Estimates for ideal, clean interfaces

Pm-3m Cu3Au(100) on P63/mmc Sr(10-10) was studied in ML-r²SCAN+rVV10, where its work per unit area to separate the interface into two free surfaces equals 2.1 J/m2. Within ML-r²SCAN+rVV10, CuAu₃(100) [Pm3̄m] deposited on YB₂(112̄0) [P6/mmm] is found to have a work per unit area to separate the interface into two free surfaces of 3.2 J/m2. AlInAs₂(112) [P4̄m2] [zincblende (110)] deposited on Ba₂BiSbO₆(101̄4) [R3̄] was studied in ML-r²SCAN+rVV10, where its work per unit area to separate the interface into two free surfaces equals 1.2 J/m2. LaPd₃(100) [Pm3̄m] deposited on Nb₅Te₄(110) [I4/m] was studied in ML-r²SCAN+rVV10, where its work per unit area to separate the interface into two free surfaces equals 1.8 J/m2.